Neural-network predictions for possibly hypothetical materials

AgCuAl2O4 [P-6m2], Pd on Ag's site, in the growth that favours it most by ML-r²SCAN with HSE06 band edges (remark: further charges may be stable) → defect formation energy with E_F halfway between the VBM and CBM 1.29 eV
monoclinic Sc2GeO5 [C2/c], Zr dopant on a Ge site by an ML model of the study of a defect (r²SCAN, against HSE06's band edges) (remark: further charges may be stable) → defect formation energy at mid-gap under the most favorable growth conditions 1.12 eV
LiAgSiO3 [Cc], interstitial S by an ML model of the study of a defect (r²SCAN+rVV10, against HSE06's band edges) (remark: further charges may be stable) → defect formation energy at mid-gap under the most favorable growth conditions 3.81 eV
BaCa5Te6 [C2/m], Sb on Ca's site, in the growth that favours it most by ML-r²SCAN+rVV10 with HSE06 band edges (remark: further charges may be stable) → defect formation energy with E_F halfway between the VBM and CBM 1.29 eV
Cu2(SeO3)2(SeO4) [Cmc21], N on Se's site by an ML model of the study of a defect (r²SCAN+rVV10, against HSE06's band edges, with one trapped carrier's self-interaction removed) (remark: further charges may be stable) → defect formation energy at mid-gap under the most favorable growth conditions 3.04 eV
cubic SiC [F-43m], interstitial Mg atom by an ML model of the study of a defect (r²SCAN, against HSE06's band edges) (remark: further charges may be stable) → defect formation energy at mid-gap under the most favorable growth conditions 4.59 eV
Al4As3P [P-43m], P on Al's site, in the growth that favours it most by ML-r²SCAN with HSE06 band edges (remark: further charges may be stable) → defect formation energy with E_F halfway between the VBM and CBM 1.89 eV
hexagonal Si3N4 [P6_3/m], Pd dopant on a N site, under the most favorable growth conditions for the defect by ML-r²SCAN with HSE06 band edges (remark: further charges may be stable) → defect formation energy with E_F halfway between the VBM and CBM 5.11 eV